Predictions of a model fitted to DFT for materials that may not exist

Compound  Method  Unrelaxed work of separation [J/m²]
1L WSi₂N₄ in contact with Pb(110)  ML-r²SCAN+rVV10  0.29
monolayer PdS2 on Os(0001)  ML-r²SCAN+rVV10  2.79
monolayer arsenene on Cu(110)  ML-r²SCAN+rVV10  1.26
1L h-BN in contact with ZrSiTe  ML-r²SCAN+rVV10  0.25